Calculated results with some random noise added

The Se_Si–Ga_Si pair in diamond cubic elemental silicon was studied in approximate HSE (remark: at or just beyond a band edge in HSE06), where its (0/1-) charge transition level above the VBM equals 0.94 eV.
Within approximate r²SCAN, migration of the B_C–v_C pair in 3C-carborundum (F-43m) (+1 charge state) is found to have an E_mig for 3D diffusion of 5.53 eV.